Learned estimates of DFT results for known or invented materials (not simulated directly):

compound  space group  system  method  result
CaZrO3  #62  at 300 K  ML-r2SCAN meta-GGA  isotopically pure lattice thermal conductivity 4.5 W/(m K)
PbPtO3  R-3  -  ML-r2SCAN+rVV10  mean lattice thermal conductivity with one isotope of each element at 300 K by the Boltzmann equation in r2SCAN 11.4 W/(m K)
ErNbO4  #13  temperature: 300  ML-r2SCAN meta-GGA  mean lattice thermal conductivity with one isotope of each element at 300 K by the Boltzmann equation in r2SCAN 6.0 W/(m K)
Li4CaY2B2S10  #19  at 300 K  ML-r2SCAN meta-GGA  isotopically pure lattice thermal conductivity 1.08 W/(m K)
Ba2In2O5  #15  at 300 K  ML-r2SCAN meta-GGA  isotopically pure lattice thermal conductivity 2.11 W/(m K)
Sr4Zr3O10  I4/mmm  -  ML-r2SCAN meta-GGA  mean lattice thermal conductivity with one isotope of each element at 300 K by the Boltzmann equation in r2SCAN 2.10 W/(m K)
Ba2SeS  #166  temperature: 300  ML-r2SCAN+rVV10  mean lattice thermal conductivity with one isotope of each element at 300 K by the Boltzmann equation in r2SCAN 5.5 W/(m K)
SrRh2Se4  #59  at 300 K  ML-r2SCAN meta-GGA  isotopically pure lattice thermal conductivity 3.8 W/(m K)
Bi2OTe2  P4/nmm  at 300 K  ML-r2SCAN+rVV10  isotopically pure lattice thermal conductivity 1.65 W/(m K)
NaBSi2O6  #15  at 300 K  ML-r2SCAN meta-GGA  isotopically pure lattice thermal conductivity 6.5 W/(m K)
Cu2BeSnTe2S2  #5  -  ML-r2SCAN+rVV10  mean lattice thermal conductivity with one isotope of each element at 300 K by the Boltzmann equation in r2SCAN 6.9 W/(m K)
Mg2SeS  P62  -  ML-r2SCAN+rVV10  mean lattice thermal conductivity with one isotope of each element at 300 K by the Boltzmann equation in r2SCAN 11.1 W/(m K)
La2SiO3S2  #87  at 300 K  ML-r2SCAN meta-GGA  isotopically pure lattice thermal conductivity 2.37 W/(m K)
Y7AlO12  #198  -  ML-r2SCAN meta-GGA  mean lattice thermal conductivity with one isotope of each element at 300 K by the Boltzmann equation in r2SCAN 4.4 W/(m K)
Sr3AlP3  #82  temperature: 300  ML-r2SCAN meta-GGA  mean lattice thermal conductivity with one isotope of each element at 300 K by the Boltzmann equation in r2SCAN 2.11 W/(m K)
InBiO3  #160  temperature: 300  ML-r2SCAN meta-GGA  mean lattice thermal conductivity with one isotope of each element at 300 K by the Boltzmann equation in r2SCAN 5.2 W/(m K)